# Neural-network predictions for possibly hypothetical materials (not first-principles results)

* film of SbZr on a-SiO2: ML-r2SCAN (remark: a learned potential made the glass; this method failed a lab check) eWF 4.21 eV
* film of RhZr on a-HfO2, with 7 O/nm² at the interface: ML-r2SCAN (remark: a learned potential made the glass; this method failed a lab check) eWF 3.96 eV
* film of crystalline TaN on a-HfSiO4, with 7 O/nm² at the interface: ML-r2SCAN (remark: a learned potential made the glass; this method failed a lab check) eWF 5.82 eV
* film of Be3Tl on a-ZrO2: ML-r2SCAN (remark: a learned potential made the glass; this method failed a lab check) eWF 3.64 eV
* film of PdZr on a-HfO2: ML-r2SCAN (remark: a learned potential made the glass; this method failed a lab check) eWF 3.62 eV
* film of AlCr on a-HfO2, with 7 O/nm² at the interface: ML-r2SCAN (remark: a learned potential made the glass; this method failed a lab check) eWF 3.71 eV
* crystalline TaN on amorphous ZrO2: ML-r2SCAN (remark: a learned potential made the glass; this method failed a lab check) eWF 4.34 eV
* crystalline Nb3Hf on amorphous Al2O3: ML-r2SCAN (remark: a learned potential made the glass; this method failed a lab check) eWF 3.80 eV
* film of crystalline AuTi on a-Al2O3: ML-r2SCAN (remark: a learned potential made the glass; this method failed a lab check) eWF 4.11 eV
* crystalline Pt3Zr on amorphous ZrO2 with 2 O/nm² between them: ML-r2SCAN (remark: a learned potential made the glass; this method failed a lab check) eWF 4.48 eV
* film of Pd3Mn on a-SiO2: ML-r2SCAN (remark: a learned potential made the glass; this method failed a lab check) eWF 4.62 eV
* film of Ru3Ir on a-HfO2: ML-r2SCAN (remark: a learned potential made the glass; this method failed a lab check) eWF 4.44 eV
* film of Tc3Pt on a-Al2O3: ML-r2SCAN (remark: a learned potential made the glass; this method failed a lab check) eWF 4.53 eV
* Cr3Ir on amorphous SiO2: ML-r2SCAN (remark: a learned potential made the glass; this method failed a lab check) eWF 4.27 eV
* film of IrRh on a-SiO2: ML-r2SCAN (remark: a learned potential made the glass; this method failed a lab check) eWF 4.72 eV
* film of TaCr on a-ZrO2: ML-r2SCAN (remark: a learned potential made the glass; this method failed a lab check) eWF 3.95 eV
* film of Ni3Ta on a-ZrO2: ML-r2SCAN (remark: a learned potential made the glass; this method failed a lab check) eWF 4.21 eV
* film of LuW on a-Al2O3: ML-r2SCAN (remark: a learned potential made the glass; this method failed a lab check) eWF 3.42 eV
* NiTa on amorphous Al2O3: ML-r2SCAN (remark: a learned potential made the glass; this method failed a lab check) eWF 3.98 eV
* AlMg on amorphous Al2O3: ML-r2SCAN (remark: a learned potential made the glass; this method failed a lab check) eWF 3.46 eV
* largely disordered BeIr on amorphous HfO2 with 7 O/nm² between them: ML-r2SCAN (remark: a learned potential made the glass; this method failed a lab check) eWF 4.75 eV
* W3Hf on amorphous HfO2: ML-r2SCAN (remark: a learned potential made the glass; this method failed a lab check) eWF 3.67 eV
* crystalline W3TiN4 on amorphous HfO2: ML-r2SCAN (remark: a learned potential made the glass; this method failed a lab check) eWF 4.21 eV
* film of Ru3Cu on a-ZrO2: ML-r2SCAN (remark: a learned potential made the glass; this method failed a lab check) eWF 4.38 eV
* film of crystalline Mo3TaN4 on a-ZrO2, with 7 O/nm² at the interface: ML-r2SCAN (remark: a learned potential made the glass; this method failed a lab check) eWF 5.10 eV
* largely disordered Lu3Zr on amorphous HfO2 with 7 O/nm² between them: ML-r2SCAN (remark: a learned potential made the glass; this method failed a lab check) eWF 3.35 eV
* film of crystalline Zr3TiN4 on a-ZrO2, with 7 O/nm² at the interface: ML-r2SCAN (remark: a learned potential made the glass; this method failed a lab check) eWF 4.39 eV
* BiY on amorphous Al2O3: ML-r2SCAN (remark: a learned potential made the glass; this method failed a lab check) eWF 3.44 eV
* IrSc on amorphous ZrO2 with 4.5 O/nm² between them: ML-r2SCAN (remark: a learned potential made the glass; this method failed a lab check) eWF 3.78 eV
* film of crystalline Ta3Ni on a-Al2O3, with 4.5 O/nm² at the interface: ML-r2SCAN (remark: a learned potential made the glass; this method failed a lab check) eWF 4.09 eV
* film of Cu3Si on a-HfO2: ML-r2SCAN (remark: a learned potential made the glass; this method failed a lab check) eWF 4.07 eV
* MgTa on amorphous HfO2 with 4.5 O/nm² between them: ML-r2SCAN (remark: a learned potential made the glass; this method failed a lab check) eWF 3.42 eV